Surrogate-model predictions

[ML-estimated HSE06 hybrid DFT] w-AlN, As substituting for N neighboring Cd substituting for Al (As_N–Cd_Al): binding energy (Fermi energy at the conduction band edge, energy cost of separating the pair) = -0.01 eV
[estimated HSE06 hybrid DFT] cubic BN, Lu substituting for B neighboring a Li interstitial defect (Lu_B–Liᵢ): binding energy (Lu_B⁰ + Liᵢ⁻ -> (Lu_B-Liᵢ)⁻, energy cost of separating the pair) = 1.61 eV
[ML-estimated HSE06 hybrid DFT] wurtzite GaN, Sb substituting for Ga neighboring Zr substituting for Ga (Sb_Ga–Zr_Ga): binding energy (Sb_Ga²⁺ + Zr_Ga⁺ + 2 e⁻ -> (Sb_Ga-Zr_Ga)⁺, energy cost of separating the pair) = -0.21 eV
[estimated HSE06 hybrid DFT] alpha-quartz SiO₂, Cr interstitial defect neighboring a Li interstitial defect (Crᵢ–Liᵢ): binding energy (Fermi energy at the valence band edge, energy cost of separating the pair) = -1.65 eV
[ML-HSE06 hybrid DFT] θ-Al₂O₃ (space group C2/m), O vacancy defect neighboring a Co interstitial defect (Vac_O–Coᵢ): binding energy (Vac_O⁺ + Coᵢ⁺ -> (Vac_O-Coᵢ)²⁺, energy cost of separating the pair) = 0.4 eV
[surrogate HSE06 hybrid DFT] cubic ZnS, Hf substituting for Zn neighboring an O interstitial defect (Hf_Zn–Oᵢ): binding energy (Hf_Zn⁰ + Oᵢ²⁻ -> (Hf_Zn-Oᵢ)²⁻, energy cost of separating the pair) = 0.7 eV
[surrogate HSE06 hybrid DFT] zinc blende BAs, Se substituting for As neighboring Si substituting for B (Se_As–Si_B): binding energy (Se_As⁺ + Si_B⁺ -> (Se_As-Si_B)²⁺, energy cost of separating the pair) = -0.62 eV
[ML-estimated HSE06 hybrid DFT] ordered Hf₀.₅Zr₀.₅O₂ (space group Pc), La substituting for Zr neighboring Sb substituting for Zr (La_Zr–Sb_Zr), ordered alloy structure: binding energy (La_Zr⁰ + Sb_Zr⁺ -> (La_Zr-Sb_Zr)⁺, energy cost of separating the pair) = 0.19 eV
[ML-predicted HSE06 hybrid DFT] cubic Y2O3 (space group Ia-3), Se on O's site next to interstitial Ni: binding energy (Fermi energy at mid-gap, energy cost of separating the pair) = 0.43 eV
[ML-predicted HSE06 hybrid DFT] baddeleyite-type HfO₂, As substituting for O neighboring N substituting for O (As_O–N_O): binding energy (Fermi energy at the conduction band edge, energy cost of separating the pair) = -0.14 eV
[estimated HSE06 hybrid DFT] diamond cubic Si (space group Fd-3m), Cr interstitial defect neighboring a Ni interstitial defect (Crᵢ–Niᵢ): binding energy (Crᵢ⁺ + Niᵢ⁰ -> (Crᵢ-Niᵢ)⁺, energy cost of separating the pair) = 0.22 eV
[surrogate HSE06 hybrid DFT] monoclinic ZrO₂, S substituting for O neighboring a Li interstitial defect (S_O–Liᵢ): binding energy (neutral defects, energy cost of separating the pair) = 0.27 eV
[surrogate HSE06 hybrid DFT] β-Ga₂O₃ (space group C2/m), Se substituting for O neighboring a Li interstitial defect (Se_O–Liᵢ): binding energy (Se_O²⁺ + Liᵢ⁺ -> (Se_O-Liᵢ)³⁺, energy cost of separating the pair) = -0.45 eV
[ML-estimated HSE06 hybrid DFT] 2H-WSe₂, C substituting for Se neighboring a K interstitial defect (C_Se–Kᵢ): binding energy (C_Se²⁻ + Kᵢ⁺ -> (C_Se-Kᵢ)⁻, energy cost of separating the pair) = 1.15 eV
[estimated HSE06 hybrid DFT] 4H-SiC (space group P63mc), vanadium (V, which isn't a vacancy) on C's site next to interstitial Ni: binding energy (neutral defects, energy cost of separating the pair) = 0.82 eV
[surrogate HSE06 hybrid DFT] beta-Si3N4 (space group P63/m), Te on N's site next to Zr on Si's site: binding energy (Te_N⁻ + Zr_Si⁰ -> (Te_N-Zr_Si)⁻, energy cost of separating the pair) = 1.93 eV
[ML-estimated HSE06 hybrid DFT] anatase (TiO₂), antisite O on the Ti sublattice neighboring a F interstitial defect (O_Ti–Fᵢ): binding energy (O_Ti²⁻ + Fᵢ⁻ -> (O_Ti-Fᵢ)³⁻, energy cost of separating the pair) = 0.77 eV
[ML-estimated HSE06 hybrid DFT] 2H-WS2 (space group P63/mmc), Se on S's site next to interstitial Cu: binding energy (Se_S⁰ + Cuᵢ⁰ -> (Se_S-Cuᵢ)⁰, energy cost of separating the pair) = 0.01 eV
[ML-predicted HSE06 hybrid DFT] hexagonal La₂O₃ (space group P-3m1), C substituting for O neighboring a vanadium interstitial defect: binding energy (C_O⁰ + vanadiumᵢ²⁺ -> (C_O-vanadiumᵢ)²⁺, energy cost of separating the pair) = 1.7 eV
[estimated HSE06 hybrid DFT] wurtzite ZnO, Si substituting for Zn neighboring a Li interstitial defect (Si_Zn–Liᵢ): binding energy (neutral defects, energy cost of separating the pair) = -1.03 eV
[ML-predicted HSE06 hybrid DFT] cubic Sc₂O₃, Al substituting for Sc neighboring a Cr interstitial defect (Al_Sc–Crᵢ): binding energy (Al_Sc⁰ + Crᵢ⁻ -> (Al_Sc-Crᵢ)⁻, energy cost of separating the pair) = 0.71 eV
[ML-estimated HSE06 hybrid DFT] zircon-type HfSiO₄, Mn substituting for Hf neighboring Sr substituting for Si (Mn_Hf–Sr_Si): binding energy (Mn_Hf⁰ + Sr_Si⁻ -> (Mn_Hf-Sr_Si)⁻, energy cost of separating the pair) = 1.34 eV
[ML-estimated HSE06 hybrid DFT] sinoite (Si₂N₂O), I substituting for O neighboring a F interstitial defect (I_O–Fᵢ): binding energy (I_O⁻ + Fᵢ⁻ -> (I_O-Fᵢ)²⁻, energy cost of separating the pair) = 1.3 eV
[ML-HSE06 hybrid DFT] zinc blende InP, Sn substituting for In neighboring a Na interstitial defect (Sn_In–Naᵢ): binding energy (Sn_In⁺ + Naᵢ⁺ + 2 e⁻ -> (Sn_In-Naᵢ)⁰, energy cost of separating the pair) = -0.27 eV